{"formula": "interface of GaAs with In0.75Al0.25As0.5P0.5, coherently strained to (001)-oriented GaSb", "xc": "ML-HSE06+SOC", "remark": "this method failed a lab check", "VBO (GaAs relative to In0.75Al0.25As0.5P0.5) [eV]": 0.48}
{"formula": "Al0.4375Ga0.5625As/InP on GaSb(110)", "xc": "ML-HSE06+SOC", "remark": "this method failed a lab check", "VBO (Al0.4375Ga0.5625As relative to InP) [eV]": 0.35}
{"formula": "interface of Hg0.5625Cd0.4375S0.375Te0.625 with GaSb, coherently strained to (001)-oriented CdS0.4375Te0.5625", "xc": "ML-HSE06+SOC", "remark": "this method failed a lab check", "VBO (Hg0.5625Cd0.4375S0.375Te0.625 relative to GaSb) [eV]": -0.60}
{"formula": "interface of InGaAs (In fraction 0.125) with Ge, coherently strained to (110)-oriented GaAs", "xc": "ML-HSE06+SOC", "remark": "this method failed a lab check", "VBO (In0.125Ga0.875As relative to Ge) [eV]": -0.50}
{"formula": "interface of InP with Hg0.1875Cd0.8125S0.375Se0.625, coherently strained to (001)-oriented In0.25Al0.75As", "xc": "ML-HSE06+SOC", "remark": "this method failed a lab check", "VBO (InP relative to Hg0.1875Cd0.8125S0.375Se0.625) [eV]": 0.30}
{"formula": "interface of In0.125Al0.6875Ga0.1875P with Al0.875Ga0.125As0.9375P0.0625, coherently strained to (001)-oriented GaAs0.8125P0.1875", "xc": "ML-HSE06+SOC", "remark": "this method failed a lab check", "VBO (In0.125Al0.6875Ga0.1875P relative to Al0.875Ga0.125As0.9375P0.0625) [eV]": -0.31}
{"formula": "interface of InGaAs (In fraction 0.4375) with Al0.75Ga0.25As0.5Sb0.5, coherently strained to (001)-oriented In0.5Al0.5As", "xc": "ML-HSE06+SOC", "remark": "this method failed a lab check", "VBO (In0.4375Ga0.5625As relative to Al0.75Ga0.25As0.5Sb0.5) [eV]": -0.05}
{"formula": "Zn0.4375Cd0.5625Se/Cd0.875Mg0.125S0.875Se0.125 on Zn0.625Cd0.375Se(001)", "xc": "ML-HSE06+SOC", "remark": "this method failed a lab check", "VBO (Zn0.4375Cd0.5625Se relative to Cd0.875Mg0.125S0.875Se0.125) [eV]": 0.59}
{"formula": "interface of Mg0.375Cd0.125Zn0.5O with In0.125Al0.5625Ga0.3125N, coherently strained to (0001)-oriented GaN", "xc": "ML-HSE06+SOC", "remark": "this method failed a lab check", "VBO (Mg0.375Cd0.125Zn0.5O relative to In0.125Al0.5625Ga0.3125N) [eV]": 0.02}
{"formula": "In0.3125Al0.6875As/GaAs0.5625P0.4375 on GaAs(110)", "xc": "ML-HSE06+SOC", "remark": "this method failed a lab check", "VBO (In0.3125Al0.6875As relative to GaAs0.5625P0.4375) [eV]": -0.05}
{"formula": "interface of InGaAs (In fraction 0.8125) with SiSn (Sn fraction 0.125), coherently strained to (110)-oriented InP", "xc": "ML-HSE06+SOC", "remark": "this method failed a lab check", "VBO (In0.8125Ga0.1875As relative to Si0.875Sn0.125) [eV]": -0.09}
{"formula": "In0.8125Al0.1875As/AlAs0.125Sb0.875 on GaAs0.5P0.5(110)", "xc": "ML-HSE06+SOC", "remark": "this method failed a lab check", "VBO (In0.8125Al0.1875As relative to AlAs0.125Sb0.875) [eV]": -0.42}